Machine-learning estimates, not calculations

3C-SiC (space group F-43m), Cl on C's site next to interstitial Co by estimated HSE06 hybrid DFT (remark: shallow levels aren't counted) → transition level below conduction band (+3/+2) 1.33 eV
zinc-blende GaAs (space group F-43m), Zn on Ga's site next to interstitial C by estimated HSE06 hybrid DFT (remark: shallow levels aren't counted) → transition level below conduction band (+1/0) 0.92 eV
c-BAs, iron-hydrogen pair (Fe$_{B}$–H$_{i}$) by estimated HSE06 hybrid DFT (remark: shallow levels aren't counted) → transition level below conduction band (0/-1) 0.28 eV
alpha-quartz SiO2 (space group P3221), interstitial Be next to interstitial Na by ML-HSE06 hybrid DFT (remark: shallow levels aren't counted) → transition level below conduction band (+3/+1) 4.03 eV
2H-WSe$_{2}$ (space group P6$_{3}$/mmc), aluminum-hydrogen pair (Al$_{W}$–H$_{i}$) by ML-estimated HSE06 hybrid DFT (remark: shallow levels aren't counted) → transition level below conduction band (-1/-2) 0.86 eV
monoclinic Ga$_{2}$O$_{3}$, copper-hydrogen pair (Cu$_{Ga}$–H$_{i}$) by ML-HSE06 hybrid DFT (remark: shallow levels aren't counted) → transition level below conduction band (+1/0) 2.94 eV
alpha-quartz GeO$_{2}$, indium-lanthanum pair (InGe–LaGe) by ML-HSE06 hybrid DFT (remark: shallow levels aren't counted) → transition level below conduction band (-1/-2) 2.39 eV
beta-Si$_{3}$N$_{4}$ (space group P6$_{3}$/m), yttrium-zinc pair (YSi–ZnSi) by surrogate HSE06 hybrid DFT (remark: shallow levels aren't counted) → transition level below conduction band (+1/0) 5.5 eV
h-BN (space group P6_3/mmc, #194), Li replacing B next to Zn replacing B by ML-HSE06 hybrid DFT (remark: shallow levels aren't counted) → transition level below conduction band (0/-1) 3.58 eV
wurtzite ZnO (space group P6$_{3}$mc), zirconium-sodium pair (Zr$_{Zn}$–Na$_{i}$) by surrogate HSE06 hybrid DFT (remark: shallow levels aren't counted) → transition level below conduction band (+3/+1) 0.16 eV
zinc-blende SiGe (space group F-43m), O on Ge's site next to interstitial O, an ordered alloy by ML-HSE06 hybrid DFT (remark: shallow levels aren't counted) → transition level below conduction band (+1/0) 0.81 eV
monoclinic indium gallium zinc oxide InGaZnO$_{4}$ (space group P2/m), selenium-yttrium pair (SeO–YIn), compositionally ordered alloy by ML-predicted HSE06 hybrid DFT (remark: shallow levels aren't counted) → transition level below conduction band (+4/+2) 2.71 eV
w-AlN, zinc-zinc pair (ZnAl–ZnAl) by ML-predicted HSE06 hybrid DFT (remark: shallow levels aren't counted) → transition level below conduction band (0/-1) 4.79 eV
cubic magnesium oxide MgO (space group Fm$\bar{3}$m), fluorine-tellurium pair (FO–TeO) by ML-estimated HSE06 hybrid DFT (remark: shallow levels aren't counted) → transition level below conduction band (+3/+2) 5.58 eV
bixbyite In$_{2}$O$_{3}$, calcium-fluorine pair (CaIn–FO) by estimated HSE06 hybrid DFT (remark: shallow levels aren't counted) → transition level below conduction band (+1/0) 2.27 eV
anatase TiO2 (space group I41/amd), Si on O's site next to interstitial H by surrogate HSE06 hybrid DFT (remark: shallow levels aren't counted) → transition level below conduction band (+1/-1) 0.52 eV